Learned estimates of DFT results for real and hypothetical materials (not simulated directly).

When MnGe<sub>2</sub>I<sub>6</sub> [P-31m, trigonal] is calculated with ML-r2SCAN+U+rVV10, the electron mass (in the ab plane) is 0.40 m_e. We ran ML-r2SCAN on Sr<sub>2</sub>ZnO<sub>2</sub>BrF [I4mm, tetragonal] and found that its electron mass (in the ab plane) is 0.35 m_e. We ran ML-r2SCAN+rVV10 on beta-KBiSe<sub>2</sub> and found that its electron mass (in the ab plane) is 0.147 m_e. We ran ML-r2SCAN+U on YScMoO6 [P-31c] and found that its electron mass (in the ab plane) is 3.2 m_e. We ran ML-r2SCAN on Rb<sub>2</sub>Ba(CO<sub>3</sub>)<sub>2</sub> [R-3m, rhombohedral] and found that its electron mass (in the ab plane) is 0.60 m_e. We ran ML-r2SCAN+rVV10 on La<sub>3</sub>AuSiS<sub>7</sub> [P6<sub>3</sub>, hexagonal] and found that its electron mass (in the ab plane) is 1.26 m_e. We ran ML-r2SCAN+rVV10 on Rb<sub>2</sub>K<sub>2</sub>OAt<sub>2</sub> [I4/mmm, tetragonal] and found that its electron mass (in the ab plane) is 0.31 m_e. We ran ML-r2SCAN on Rb<sub>3</sub>Zn<sub>2</sub>HF<sub>6</sub> [I4/mmm, tetragonal] and found that its electron mass (in the ab plane) is 0.51 m_e.